A fitted model's guesses for materials that may not exist:

When Hf4Mg16Ga6Co5 (#25) is calculated with ML-r2SCAN, the free-carrier plasma frequency is 2.33 eV.